Estimated by a model fitted to DFT

We ran estimated r²SCAN+rVV10 on trinickel phosphide (100) (I-4) grown on zinc telluride (100) (F-43m) (remark: this method failed a lab check: work of separation) and found that its work of separation is 1.4 J m⁻².